These calculated values have been blurred a little, so none is exact

approximate HSE06 gives the complex formed by carbon on the silicon site and the hydrogen interstitial in 4H-silicon carbide a complex binding energy for C_Si^× + H_i^× → (C_Si–H_i)^× (positive means attraction) of 1.92 eV. approximate HSE06 gives the complex formed by a bismuth substitutional and a phosphorus substitutional in diamond-cubic germanium a complex binding energy for Bi_Ge^• + P_Ge^• + 2 e⁻ → (Bi_Ge–P_Ge)^× (positive means attraction) of 0.69 eV. approximate HSE06 predicts that the complex formed by a carbon dopant on a nitrogen site and a zirconium dopant on an aluminum site in 2H-aluminum nitride has a complex binding energy for C_N′ + Zr_Al^• → (C_N–Zr_Al)^× (positive means attraction) of 1.11 eV. approximate HSE06 gives the complex formed by an arsenic substitutional and a nitrogen substitutional in diamond cubic silicon (space group Fd-3m) a complex binding energy for Fermi level at the valence band maximum (positive means attraction) of 0.7 eV. approximate HSE06 gives Sc on Hf's site next to interstitial Li in monoclinic HfO2 (space group P21/c) a complex binding energy for neutral pair from neutral constituents (positive means attraction) of 5.27 eV. approximate HSE06 gives the complex formed by a carbon dopant on an oxygen site and a chlorine dopant on an oxygen site in α-aluminum oxide (space group R-3c) (remark: the host may rearrange around C_O–Cl_O(+3)) a complex binding energy for C_O^•• + Cl_O^• → (C_O–Cl_O)^••• (positive means attraction) of 0.22 eV. approximate HSE06 gives Ga on As's site next to a vacancy of As in zinc-blende GaAs (space group F-43m) (remark: Ga_As–v_As can rearrange into a lower defect; v_As can rearrange into a lower defect) a complex binding energy for neutral pair from neutral constituents (positive means attraction) of 0.93 eV. approximate HSE06 predicts that Na on Cd's site next to P on Te's site in zinc-blende CdTe (space group F-43m) (remark: the host may rearrange around Na_Cd–P_Te(0); a lower state of Na_Cd–P_Te(0) may be missing; the host may rearrange around P_Te(+1)) has a complex binding energy for Na_Cd′ + P_Te^• → (Na_Cd–P_Te)^× (positive means attraction) of 0.58 eV.